Machine-learning estimates, not calculations

1. F-43m ZrCoBi(100) on Pm-3m SrTiO3(100): ML-estimated r²SCAN+rVV10 work of separation 1.88 J/m²
2. titanium(0001)/calcium molybdate (112) (scheelite type) interface: ML-estimated r²SCAN+rVV10 (remark: this method failed a lab check: a work of adhesion's change between two substrates) work of separation 3.21 J/m²
3. Sc(0001) on Pd2Si(0001) (Fe2P structure): ML-estimated r²SCAN+rVV10 (remark: this method has passed no lab check, and failed one on pairs that react) work of separation 3.75 J/m²
4. t-HfO₂(100) grown on barium metaplumbate (001): ML-estimated r²SCAN+rVV10 work of separation 2.13 J/m²
5. molybdenum disilicide (101) grown on palladium monogermanide (011): ML-estimated r²SCAN+rVV10 work of separation 2.28 J/m²
6. nickel(111)/Zr-terminated calcium zirconate (010) (orthorhombic perovskite type) interface: ML-estimated r²SCAN+rVV10 (remark: this method failed a lab check: a work of adhesion's change between two substrates) work of separation 1.62 J/m²
7. aluminum arsenide (110) grown on lead chlorofluoride (001): ML-estimated r²SCAN+rVV10 work of separation 0.28 J/m²
8. Pt₂Ge₃(100) grown on beryllium sulfide (111)A: ML-estimated r²SCAN+rVV10 (remark: this method failed a lab check: work of separation) work of separation 1.34 J/m²
9. Pt₃Si(101̄) grown on bismuth ferrite (112̄0): ML-estimated r²SCAN+rVV10 (remark: this method failed a lab check: work of separation) work of separation 2.12 J/m²
10. yttrium(0001)/nickel germanide (210) (MnP type) interface: ML-estimated r²SCAN+rVV10 (remark: this method has passed no lab check, and failed one on pairs that react) work of separation 3.1 J/m²
11. PtCoO₂(011̄2) grown on scandium trialuminide (110): ML-estimated r²SCAN+rVV10 work of separation 2.93 J/m²
12. ThNi₂(101̄0) grown on PtIn₂(111): ML-estimated r²SCAN+rVV10 work of separation 2.75 J/m²
13. potassium tetrachloroplatinate (001) grown on lead telluride (100): ML-estimated r²SCAN+rVV10 work of separation 0.2 J/m²
14. R-3m KLuS2(10-11) on P-3m1 CaMg2N2(0001): ML-estimated r²SCAN+rVV10 work of separation 0.38 J/m²
15. dititanium nitride (110) grown on Ti₅Si₄(100): ML-estimated r²SCAN+rVV10 work of separation 3.85 J/m²
16. niobium digermanide (101̄0) grown on platinum(111): ML-estimated r²SCAN+rVV10 work of separation 3.96 J/m²
17. Pt3Sn(111) on Y2Si2O7(111) (thortveitite structure): ML-estimated r²SCAN+rVV10 (remark: this method failed a lab check: a work of adhesion's change between two substrates) work of separation 0.86 J/m²
18. indium(001) grown on Ba₃GeO(010): ML-estimated r²SCAN+rVV10 (remark: this method failed a lab check: work of separation) work of separation 1.03 J/m²
19. platinum silicide (011) grown on strontium germanate (111̄): ML-estimated r²SCAN+rVV10 (remark: this method failed a lab check: work of separation) work of separation 0.84 J/m²
20. tantalum nitride (101̄1) (P6̄2m) grown on GeAsSe(001): ML-estimated r²SCAN+rVV10 (remark: this method failed a lab check: work of separation) work of separation 1.11 J/m²
21. Im-3m Nb(110) on P42/mnm MgF2(100): ML-estimated r²SCAN+rVV10 (remark: this method failed a lab check: work of separation) work of separation 0.59 J/m²
22. P-62m NaO(10-10) on P42/mnm GeO2(110): ML-estimated r²SCAN+rVV10 work of separation 2.01 J/m²
23. Pmmn Cu3Al(021) on Im-3m W(110): ML-estimated r²SCAN+rVV10 work of separation 3.94 J/m²
24. P63/mmc K3As(10-10) on P-3m1 Ag2BaS2(0001): ML-estimated r²SCAN+rVV10 work of separation 0.87 J/m²